Estimates for ideal, clean interfaces

| compound | functional | remark | ideal work of separation (W_sep) [J/m2] |
|---|---|---|---|
| PdGa(110)/tin diselenide (0001) stack | estimated r2SCAN+rVV10 | this method failed a lab check: work of separation | 1.09 |
| lead(111)/potassium azide (100) stack | estimated r2SCAN+rVV10 | this method failed a lab check: work of separation | 0.26 |
| C2/m TiO(20-1) on Pnma Ir2Si(001) | estimated r2SCAN+rVV10 | - | 3.39 |
| iridium(110)/cesium fluoride (100) stack | estimated r2SCAN+rVV10 | this method failed a lab check: work of separation | 0.7 |
| lanthanum indate (110)/AlGa3N4(010) [wurtzite (11-20)] stack | estimated r2SCAN+rVV10 | - | 2.27 |
| SrTl(110)/Pt3Si(10-1) stack | estimated r2SCAN+rVV10 | - | 2.52 |
| scandium vanadate (101)/zinc selenide (100) stack | estimated r2SCAN+rVV10 | - | 0.79 |
| C2/m NbAs2(001) on Ia-3 La2O3(110) | estimated r2SCAN+rVV10 | this method failed a lab check: work of separation | 1.32 |
| P-3m1 Ti2O(0001) on Fm-3m Ir(111) | estimated r2SCAN+rVV10 | - | 6.63 |
| Cu2MgSiS4(010)/SrMg2N2(0001) stack | estimated r2SCAN+rVV10 | - | 1.01 |
| cobalt aluminide (110)/MgAu(111) stack | estimated r2SCAN+rVV10 | - | 2.5 |
| Im-3m Ta(110) on Cmcm YGe(001) | estimated r2SCAN+rVV10 | - | 2.89 |
| strontium titanate (110)/Sr2PdO3(001) stack | estimated r2SCAN+rVV10 | - | 0.76 |
| aluminum(110)/boron arsenide (110) stack | estimated r2SCAN+rVV10 | this method failed a lab check: work of separation | 1.69 |
| zirconium dihydride (101)/Ti2AlN(0001) stack | estimated r2SCAN+rVV10 | - | 3.28 |
| TbHg(111)/TmMg(110) stack | estimated r2SCAN+rVV10 | - | 2.14 |